trigonal CaO₆SiTe in #149 by ML-DFT-HSE06 → volume 11.8 Å³ per atom